Estimated by a model fitted to DFT

monoclinic hafnium oxide, N–Cu complex (N(i)–Cu(i)) | surrogate HSE06 | binding energy (positive if they attract) (Fermi level at the conduction band's bottom): 0.13 eV